Machine-learning estimates, not calculations

ordered Hf0.5Zr0.5O2 (#7), Cu–Re defect pair (Cu_Hf–Re_Hf), alloy in an ordered configuration; ML-estimated HSE06; E_b for (Cu_Hf-Re_Hf)^{5-} from Cu_Hf^{3-} + Re_Hf^{2-} (isolated defects minus complex): -0.48 eV
α-Al2O3 (R-3c), C on Al's site next to Si on O's site; ML-predicted HSE06; E_b for (C_Al-Si_O)^{3+} from C_Al^{1+} + Si_O^{2+} (isolated defects minus complex): 3.82 eV
zircon-type hafnium silicate, P–Mn defect pair (P_Si–Mn_i); ML-estimated HSE06; E_b for (P_Si-Mn_i)^{3+} from P_Si^{1+} + Mn_i^{2+} (isolated defects minus complex): -0.71 eV
cubic Sc2O3 (Ia-3), Ge on Sc's site next to a vacancy of O; ML-predicted HSE06; E_b for E_F = E_v + E_g/2 (isolated defects minus complex): 0.07 eV
zinc-blende ZnSe (#216), Mo–vacancy defect pair (Mo_Zn–V_Se); ML-HSE06; E_b for (Mo_Zn-V_Se)^{1+} from Mo_Zn^{1+} + V_Se^{0} (isolated defects minus complex): 0.92 eV
diamond cubic silicon, C–Cr defect pair (C_i–Cr_i); ML-estimated HSE06; E_b for (C_i-Cr_i)^{0} from C_i^{1-} + Cr_i^{1+} (isolated defects minus complex): 2.08 eV
m-hafnium oxide, C–W defect pair (C_O–W_Hf); ML-HSE06; E_b for (C_O-W_Hf)^{3-} from C_O^{2-} + W_Hf^{1-} (isolated defects minus complex): -0.04 eV
zinc-blende gallium arsenide, F–Ga defect pair (F_As–Ga_As); ML-estimated HSE06; E_b for neutral pair from neutral constituents (isolated defects minus complex): 1.76 eV
zinc-blende AlAs (F-43m), Cu on Al's site next to Si on Al's site; ML-predicted HSE06; E_b for (Cu_Al-Si_Al)^{0} from Cu_Al^{1-} + Si_Al^{1+} (isolated defects minus complex): 0.46 eV
ceria (CeO2) (Fm-3m), P on Ce's site next to interstitial H; ML-HSE06; E_b for (P_Ce-H_i)^{2+} from P_Ce^{1+} + H_i^{1+} (isolated defects minus complex): 0.76 eV
2H-molybdenum disulfide (#194), Cl–O defect pair (Cl_S–O_i); ML-predicted HSE06; E_b for (Cl_S-O_i)^{1+} from Cl_S^{1+} + O_i^{0} (isolated defects minus complex): 0.17 eV
diamond-cubic germanium, Si–Cl defect pair (Si_Ge–Cl_i); estimated HSE06; E_b for (Si_Ge-Cl_i)^{0} from Si_Ge^{0} + Cl_i^{0} (isolated defects minus complex): 0.22 eV